## SrCr2P2 in I4/mmm
ML-r2SCAN meta-GGA results
Drude plasma frequency: 3.24 eV

## ordered Zn0.75Mg0.25 in Amm2
ML-r2SCAN meta-GGA results
Drude plasma frequency: 8.30 eV